According to ML-r2SCAN+rVV10, HfCd6S6O9 [#131] has a bulk modulus K of 99 GPa.

According to ML-DFT (r2SCAN), Rh5Pt6Cu [Immm] has a modulus of rigidity of 102 GPa.

According to ML-DFT (r2SCAN), W4CoNiB4 [#227] has a plasma energy ħω_p of 2.9 eV.

At the ML-DFT (r2SCAN) level, a ZrOs gate electrode on Al2O3 (remark: a learned potential made the glass) shows a work of adhesion W_ad for rigid separation of 3.0 J/m².

According to ML-r2SCAN with HSE06 band edges, Ge on Al's site in Al4B6O15 [R3] (in the growth that favours it most) (remark: further charges may be stable) has a defect formation energy E^f for a mid-gap Fermi level of 1.4 eV.

According to ML-r2SCAN+rVV10, a film of Rh (111) on ζ-Fe2N-type V2C (110) (remark: this method failed a lab check) has a work of separation of 5.0 J/m².

According to ML-HSE06 with spin–orbit coupling, an InN/In0.0625Ga0.9375N heterostructure grown on GaN(10−10) (remark: this method failed a lab check) has a valence band step from the second layer to the first layer of 0.7 eV.

According to ML-r2SCAN+rVV10, Nb(110) on TaSi2(10−11) (C40 structure) (remark: this method failed a lab check) has a work of separation of 4.1 J/m².

According to ML-r2SCAN+rVV10, Re2BrCl7 [#14] (remark: without LO-TO splitting) has a highest phonon wavenumber at q = 0 (without LO–TO splitting) of 390 cm⁻¹.

At the ML-hybrid DFT (HSE06) level, a Ga substitutional on Hf in Na2HfSi2O7 [#2] (remark: further charges may be stable) shows a (0/-) defect level above the top of the valence band of 1.2 eV.

According to ML-DFT (r2SCAN), TiNi3Cu [#221] has an E_form of -0.2 eV/atom.

According to ML-r2SCAN+rVV10, Sn–Ge–Zn–In–O glass (19.8 at.% Sn, 8.8 at.% Ge, 5.7 at.% Zn, 1.1 at.% In and 64.6 at.% O) (remark: a learned potential made the glass) has a formation energy per atom of -1.7 eV/atom.

According to ML-r2SCAN+rVV10 with HSE06 band edges, a film of Al (100) on GdTaO4 (11-1) (remark: this method failed a lab check; 4f levels left out) has a Schottky barrier height for electrons of 0.9 eV.

At the ML-DFT (r2SCAN) level, an YPdIn4(1 3 1) slab [#63] shows an E_vac − E_F of 4.1 eV.

At the ML-DFT (r2SCAN) level, an IrPt3Si4(0 1 1) slab [#6] shows a meta-GGA (r2SCAN) adsorption energy for *F of -1.6 eV.

According to ML-DFT (r2SCAN), Al–Sr–Si–O–N glass (32.9 at.% Al, 7.8 at.% Sr, 5 at.% Si, 28.8 at.% O and 25.5 at.% N) (remark: a learned potential made the glass) has an ε_s of 10.